# A fitted model's guesses for known or invented materials (not simulated directly)

ML-HSE06 gives a W₂Ba₃O₉(011̄8) slab (R3̄m) (from the bulk band edges) an ionisation energy of 7.07 eV.
ML-r2SCAN+rVV10 predicts that amorphous Sr₀.₆₄Zr₀.₃Ca₀.₀₆O₁.₃ (remark: a learned potential made the glass) has a volumetric mass density of 4.58 g/cm^3.
ML-HSE06 gives interstitial fluorine (Fᵢ) in NbBiF₁₀ (P1̄) (remark: further charges may be stable) a (0/-1) acceptor level above the valence band of 2.71 eV.
ML-r2SCAN gives MgLi₄Ge (P3̄m1) a predicted VBM–CBM gap of 0.00 eV.
ML-r2SCAN+rVV10 predicts that amorphous In₀.₁₇Ge₀.₅₄As₀.₂₉ (remark: a learned potential made the glass) has a formation energy relative to the pure elements of 0.01 eV atom⁻¹.
ML-HSE06 predicts that a phosphorus-on-zinc antisite defect (P(Zn)) in ZnMnCaP₂ (P2₁/m) (remark: further charges may be stable) has a (+1/0) donor level above the valence band of 0.66 eV.
an ML model of the study of a defect (r2SCAN+rVV10, against HSE06's band edges) predicts that antimony replacing tellurium (Sb(Te)) in Ga₇Te₁₀ (R32) (remark: further charges may be stable) has a mid-gap defect formation energy in the most favourable chemical-potential limit of 0.57 eV.
an ML model of a dielectric-dependent hybrid with spin–orbit coupling gives the KₓAg₁₋ₓNbO₃ (x = 0.5)/CaSnO₃ heterojunction on SrSnO₃(001) (remark: this method failed a lab check) a conduction band offset ΔE_c (positive if lower in the first layer) of 0.90 eV.
ML-r2SCAN predicts that Pb₂Pd₃Os₅Zn₇Na₃ (P1̄) has a modulus of rigidity (G) of 27.6 GPa.
ML-r2SCAN predicts that AlCr₁₂Si₃Ru₁₅Rh₈ (P6̄m2) has a formation energy per atom of -0.18 eV atom⁻¹.
ML-DD-RSH-CAM with spin-orbit coupling predicts that BiZnS2 (Cmcm) has a predicted VBM–CBM gap of 0.47 eV.
ML-HSE06 gives ordered Al₀.₅In₀.₅PO₄ (P3̄) a predicted VBM–CBM gap of 5.66 eV.
ML-r2SCAN gives SnRuMnNb (F4̄3m) an ω_p of 1.79 eV.
ML-r2SCAN+D3 predicts that amorphous Ga₀.₁₃Ge₀.₂₆Sb₀.₁₂Se₀.₄₉ (remark: a learned potential made the glass) has a predicted band gap E_g excluding band-tail states of 1.45 eV.
ML-r2SCAN predicts that OsU₂C₂ (I4/mmm) has an intrinsic resistivity at 300 K of 39.2 uOhm cm.
ML-RPBE predicts that an Al₈Nb₄La(001) slab (I4/mmm) has an energy of oxygen adsorption with the revised Perdew–Burke–Ernzerhof (RPBE) functional of -1.89 eV.